Task: estimate the ML-r²SCAN result for BiPtS in P2₁3 (remark: probably metallic, and in good metals electrons carry most of the heat).
Answer: amorphous limit of the lattice thermal conductivity 0.522 W/m·K

Task: estimate the ML-r²SCAN result for Li₆LaB₃O₉ in Fm3̄m.
Answer: amorphous limit of the lattice thermal conductivity 1.72 W/m·K

Task: estimate the ML-r²SCAN result for Mo₁₂TiEr₇As₁₆ in P2₁/c (remark: probably metallic, and in good metals electrons carry most of the heat).
Answer: amorphous limit of the lattice thermal conductivity 0.87 W/m·K

Task: estimate the ML-r2SCAN+rVV10 result for CaBa₂Te₃ in P3̄m1.
Answer: amorphous limit of the lattice thermal conductivity 0.367 W/m·K

Task: estimate the ML-r²SCAN result for SnFeRhSc in F4̄3m (remark: probably metallic, and in good metals electrons carry most of the heat).
Answer: amorphous limit of the lattice thermal conductivity 0.94 W/m·K

Q: What does ML-r²SCAN give for Co₄ThLa in F4̄3m (remark: probably metallic, and in good metals electrons carry most of the heat)?
A: The amorphous limit of the lattice thermal conductivity is 0.595 W/m·K.

Task: estimate the ML-r²SCAN result for PrRbP₄O₁₂ in P2₁.
Answer: amorphous limit of the lattice thermal conductivity 1.07 W/m·K

Q: What does ML-r²SCAN give for Lu₅Ta₁₂Si₇Bi₃B₆ in Fmmm (remark: probably metallic, and in good metals electrons carry most of the heat)?
A: The amorphous limit of the lattice thermal conductivity is 0.87 W/m·K.

Q: What does ML-r²SCAN give for BiIrZr in F4̄3m?
A: The amorphous limit of the lattice thermal conductivity is 0.617 W/m·K.

Q: What does ML-r2SCAN+rVV10 give for InRhCa₂ in Cm (remark: probably metallic, and in good metals electrons carry most of the heat)?
A: The amorphous limit of the lattice thermal conductivity is 0.422 W/m·K.

Task: estimate the ML-r2SCAN+rVV10 result for KB₁₂N₁₅ in P1.
Answer: amorphous limit of the lattice thermal conductivity 2.14 W/m·K

Task: estimate the ML-r²SCAN result for PbF₃ in Fm3̄m.
Answer: amorphous limit of the lattice thermal conductivity 0.562 W/m·K

Q: What does ML-r²SCAN give for CuPt₂Sr₄ in R3̄m (remark: probably metallic, and in good metals electrons carry most of the heat)?
A: The amorphous limit of the lattice thermal conductivity is 0.368 W/m·K.

Q: What does ML-r²SCAN give for Rh₄AgBa₂Ge₃ in P4̄m2 (remark: probably metallic, and in good metals electrons carry most of the heat)?
A: The amorphous limit of the lattice thermal conductivity is 0.631 W/m·K.

Q: What does ML-r²SCAN give for RuSn₃Cr₁₅V₁₂Ca₂ in Cmc2₁ (remark: probably metallic, and in good metals electrons carry most of the heat)?
A: The amorphous limit of the lattice thermal conductivity is 0.97 W/m·K.

Task: estimate the ML-r²SCAN result for Rh₃Sc₂Mg₃Ba₄ in Immm (remark: probably metallic, and in good metals electrons carry most of the heat).
Answer: amorphous limit of the lattice thermal conductivity 0.361 W/m·K

Task: estimate the ML-r²SCAN result for Ga₄InAg₃Ca₂ in P4̄m2 (remark: probably metallic, and in good metals electrons carry most of the heat).
Answer: amorphous limit of the lattice thermal conductivity 0.556 W/m·K

Task: estimate the ML-r²SCAN result for Y₃Mg₂MnSi₆SnN₁₃ in P1.
Answer: amorphous limit of the lattice thermal conductivity 1.74 W/m·K

Q: What does ML-r²SCAN give for Ru₁₂In₃Sc₆Mg₅Na₁₆ in P2₁/m (remark: probably metallic, and in good metals electrons carry most of the heat)?
A: The amorphous limit of the lattice thermal conductivity is 0.565 W/m·K.

Task: estimate the ML-r2SCAN+U result for Zn₆NbTaS₁₆ in Cmcm.
Answer: amorphous limit of the lattice thermal conductivity 0.697 W/m·K

Task: estimate the ML-r2SCAN+rVV10 result for Y₂SbSe₄ in R3̄m (remark: probably metallic, and in good metals electrons carry most of the heat).
Answer: amorphous limit of the lattice thermal conductivity 0.382 W/m·K

Task: estimate the ML-r2SCAN+rVV10 result for Bi₈Y₄Se₉S in R3̄m (remark: probably metallic, and in good metals electrons carry most of the heat).
Answer: amorphous limit of the lattice thermal conductivity 0.367 W/m·K

Q: What does ML-r²SCAN give for SnNi₆Sc₁₂ in Im3̄ (remark: probably metallic, and in good metals electrons carry most of the heat)?
A: The amorphous limit of the lattice thermal conductivity is 0.826 W/m·K.

Q: What does ML-r²SCAN give for CuY₂N in Cmcm (remark: probably metallic, and in good metals electrons carry most of the heat)?
A: The amorphous limit of the lattice thermal conductivity is 0.90 W/m·K.